Properties predicted by machine learning (not calculations):

[ML-HSE06+SOC] rhombohedral SrGa2As2O (space group R3m): CBM effective mass = 0.135 m0
[ML-r2SCAN+U] monoclinic FeZrF7 (space group P21): CBM effective mass = 38 m0